Approximate values: calculated results with some random noise added.

Turning to sample 2 of the interface between amorphous Ti0.62(Si,Ge)0.38 and the underlying Si0.5Ge0.5 with As-for-Ge substitution in the film (site 6, adjacent to 6 Ti and 1 Si), the approximate r2SCAN (VASP, unrelaxed) change in electron Schottky barrier height amounts to about -0.03 eV.
Approximate dielectric-dependent hybrid + spin-orbit coupling band offset VBM(first layer) − VBM(second layer) for NaTaO3/SrHf0.25Ge0.75O3 on LSAT(001): about -0.2 eV.
According to approximate r2SCAN meta-GGA, the mean segregation energy ΔE_seg per point defect for the F-doped Rh Σ7(123) grain boundary (interstitial site 1) equals -1.6 eV.
With the approximate HSE06 + spin-orbit coupling functional, the band offset VBM(first layer) − VBM(second layer) for the Hg0.3125Zn0.6875S0.1875Se0.8125/ZnCdS (Zn content 37.5%) heterojunction, strained to GaAs (001) works out to 0.5 eV.
The approximate r2SCAN+rVV10 with HSE06 band edges number for the band offset CBM(top layer) − CBM(bottom layer) of monolayer WS2 stacked on monolayer MoSi2N4 is about -0.2 eV.
The approximate HSE06 hybrid DFT functional places the metastable acceptor level (-1/0) above E_v for a carbon–cadmium defect pair (C_N–Cd_Ga) in GaN at about -0.2 eV.
Density functional theory with approximate dielectric-dependent hybrid + spin-orbit coupling puts the band offset CBM(second layer) − CBM(first layer) for the PbHfO3/SrZr0.5Hf0.5O3 heterojunction, strained to SrZr0.5Hf0.5O3 (001) (remark: this method failed a lab check: barrier for electrons) at about 1.2 eV.
For a gold–bismuth defect pair (Au_Si–Bi_Si) in Si (remark: at or just beyond a band edge in HSE06), we find the approximate r2SCAN meta-GGA double donor level (+1/+2) above E_v to be about -1.0 eV.
Approximate HSE06 hybrid DFT | migration of the nickel interstitial in ZnTe (net charge 0) | migration barrier for 3D diffusion | 0.49 eV
According to approximate r2SCAN+rVV10 with HSE06 band edges, the band offset CBM(film) − CBM(substrate) for MgF2(110) (P42/mnm) grown on AlInAs2(100) (P-4m2) [zincblende (110)] equals 2.10 eV.
For SrSi6N8(010) (Imm2) grown on RuAl2(001) (Fddd), we find the approximate r2SCAN+rVV10 with HSE06 band edges band offset CBM(film) − CBM(substrate) to be about 2.12 eV.
If you need the change in electron Schottky barrier height for Sb substituting for Si in plane 5 (site 3, 4 Si neighbors) at the a-Ni0.50Si0.50/Si interface, sample 4, approximate r2SCAN (VASP, relaxed) gives about -1.22 eV.
In the case of Au migration by the vacancy mechanism in Pt (Fm-3m, fcc, on Pt's site, paired with a vacancy of Pt), the formation energy ΔE_f per vacancy from approximate r2SCAN meta-GGA is about 1.0 eV.
Based on approximate HSE06 + spin-orbit coupling, the change in electron Schottky barrier height for C for Ge in the film (site 1, with 3 Ge and 1 Si as neighbours) at a contact of amorphous Ti0.50(Si,Ge)0.50 on Si0.5Ge0.5, sample 17 is estimated at about -0.3 eV.
In the case of migration of the helium interstitial in rocksalt TaC, the migration barrier for 3D diffusion from approximate r2SCAN meta-GGA is 0.9 eV.
The 2D migration barrier in the (0 0 1) plane that approximate r2SCAN meta-GGA assigns to Ag migration by the interstitial mechanism in BeO (P63mc, wurtzite, charge 0, unpaired electrons: 1) is about 1.63 eV.
Modelling Cr migration by the interstitial mechanism in YOF (R-3m, rhombohedral, charge +3, unpaired electrons: 3) (remark: r2SCAN's barrier changed by +0.56 eV from the smaller supercell to the larger, so it may not be converged in the cell's size; In r2SCAN the search met a form with two or more host atoms on other elements' sites, 2.6 eV under the path's top) with approximate r2SCAN meta-GGA, one finds that the E_m (3D, upper bound) is 4.50 eV.
